{"formula": "BaSe3(001) [P-42_1m]/ZrSiSe(001) [P4/nmm]", "xc": "ML-r2SCAN+rVV10", "remark": "this method failed a lab check", "work of separation [J/m²]": 0.29}